Within an ML model of the study of adsorption in HSE06+D4 (starting from r²SCAN's structures), the SnHgCa (100) surface (Pnma) is found to have an OH adsorption energy (HSE06+D4) of -1.38 eV.